Estimates for ideal, clean interfaces

formula	theory	remark	work per unit area to separate the interface into two free surfaces [J m-2]
R-3 NaBiO3(0001) on F-43m CuBr(110)	ML-r2SCAN+rVV10	-	0.23
P4_2/mnm GeO2(110) covered by P6/mmm LaZn5(11-21)	ML-r2SCAN+rVV10	this method failed a lab check: work of separation	1.64
P6_3/mmc Hf(10-11) covered by P6/mmm TaB2(10-11)	ML-r2SCAN+rVV10	-	4.37
P2_12_12 Pd7Se4(110) covered by Pnma Ni3B(001)	ML-r2SCAN+rVV10	-	3.37